Estimated by a model fitted to DFT

crystal  theory  remark  work of separation [J/m²]
Zr (0001)/SrMg2Sb2 (0001) stack  ML-estimated r²SCAN+rVV10  this method failed a lab check: work of separation  1.7
Pm-3m MgAu(100) on Pm-3m HfIr3(110)  ML-estimated r²SCAN+rVV10  -  3.6
TiB2 (0001)/PtTe2 (0001) stack  ML-estimated r²SCAN+rVV10  -  2.6
Fm-3m MnO(100) on F-43m InAs(110)  ML-estimated r²SCAN+rVV10  -  0.6
MoO3 (100)/Th3N4 (01-15) stack  ML-estimated r²SCAN+rVV10  -  1.6
Y5Ge3 (10-10)/Ti3AlN (100) stack  ML-estimated r²SCAN+rVV10  -  2.4
Cr3Si (110)/Ta (100) stack  ML-estimated r²SCAN+rVV10  -  5.2
FeNi (100)/RbLuS2 (10-14) stack  ML-estimated r²SCAN+rVV10  this method failed a lab check: work of separation  1.2
As (0001)/SrTiO3 (100) stack  ML-estimated r²SCAN+rVV10  this method failed a lab check: work of separation  0.5
interface between Ce (111) and rhombohedral MoB2-type MoB2 (01−12)  ML-estimated r²SCAN+rVV10  this method has passed no lab check, and failed one on pairs that react  3.7
LaOBr (001)/InGaO3 (11-20) stack  ML-estimated r²SCAN+rVV10  -  0.5
Cu3Ge (001)/CoSn (10-10) stack  ML-estimated r²SCAN+rVV10  -  3
Ca2PI (10-14)/ZrCoBi (110) stack  ML-estimated r²SCAN+rVV10  -  1
NbGe2 (0001)/PdCu3 (111) stack  ML-estimated r²SCAN+rVV10  -  3.3
Nb (110)/hexagonal GaN (10-10) stack  ML-estimated r²SCAN+rVV10  this method failed a lab check: work of separation  3.2
TiIr3 (100)/Sr2Sn (001) stack  ML-estimated r²SCAN+rVV10  this method failed a lab check: work of separation  2.7
cubic C (111)/SrMg2As2 (0001) stack  ML-estimated r²SCAN+rVV10  -  1.9
MgB4 (101)/RbTbSe2 (10-14) stack  ML-estimated r²SCAN+rVV10  -  1.4
YGe (010)/PtTe2 (0001) stack  ML-estimated r²SCAN+rVV10  -  1.3
TaGe2 (10-10)/Cr2AlC (0001) stack  ML-estimated r²SCAN+rVV10  -  4.1
Hf (0001)/SnO (001) stack  ML-estimated r²SCAN+rVV10  this method failed a lab check: work of separation  1.6
hexagonal YSi2 (11-20)/Zn3Mo2O9 (001) stack  ML-estimated r²SCAN+rVV10  this method failed a lab check: work of separation  1
PdGe (111)/TaB (010) stack  ML-estimated r²SCAN+rVV10  -  3.8
Ni3C (01-12)/Ti6O (10-10) stack  ML-estimated r²SCAN+rVV10  -  5.7
Fm-3m Rh2P(111) on I4/mcm Co2B(101)  ML-estimated r²SCAN+rVV10  -  3.2
Sr2Ru3O10 (10-1)/BaSiO3 (001) stack  ML-estimated r²SCAN+rVV10  this method failed a lab check: work of separation  0.8
CaO (100)/FeSe2 (001) stack  ML-estimated r²SCAN+rVV10  -  0.6
Fm-3m LaBi(100) on F-43m ZnSe(110)  ML-estimated r²SCAN+rVV10  this method failed a lab check: work of separation  0.5
body-centered cubic W (110)/RbBr (110) stack  ML-estimated r²SCAN+rVV10  this method failed a lab check: work of separation  0.5
PbSe (100)/CaSnF6 (11-20) stack  ML-estimated r²SCAN+rVV10  -  0.4
Zr2Se (100)/TiO2 (110) (P42/mnm) stack  ML-estimated r²SCAN+rVV10  this method failed a lab check: work of separation  1.2
Ag2F (10-10)/NiSi (001) stack  ML-estimated r²SCAN+rVV10  -  2.1